Formula & Space group & Method & Result \\
\hline
trigonal N₁₂H₉CoO₄ & P3, no. 143 & ML-r2SCAN+rVV10 & hole mass 12.6 m_e \\
rhombohedral KRbB₂Br₈ & R3̄, no. 148 & ML-r2SCAN, averaged at 300 K, over all directions & mean hole mass 7.6 mₑ \\
YMnB5H20 & P3m1 & ML-r²SCAN & hole mass 15.3 m_e \\
cubic InB₇As₈ & F4̄3m, no. 216 & ML-r²SCAN & hole mass 0.34 m_e \\
monoclinic MoTiZnBi₂O₉ & Cm, no. 8 & ML-r2SCAN+rVV10 & hole mass 2.20 m_e \\
rhombohedral SnNiF₆ & R3̄, no. 148 & ML-r²SCAN & hole mass 17.8 m_e \\
triclinic Sn₃Mg₆Sr₄Ba₄H₁₆ & P1, no. 1 & ML-r²SCAN & hole mass 1.02 m_e \\
triclinic MnFe₃U₂P₆O₂₄ & P1, no. 1 & ML-r2SCAN+U & hole mass 23.0 m_e \\
monoclinic DyGa₂Ge₆BiO₁₉ & Cm, no. 8 & ML-r²SCAN & hole mass 3.3 m_e \\
orthorhombic Ru₂GaBa₅O₁₁ & Pnma, no. 62 & ML-r²SCAN & hole mass 13.7 m_e \\
orthorhombic ZrPHO₄F₂ & P2₁2₁2₁, no. 19 & ML-r2SCAN+rVV10 & hole mass 7.2 m_e \\
tetragonal PdHg₂Se₄ & I4̄, no. 82 & ML-r2SCAN+rVV10 & hole mass 0.87 m_e \\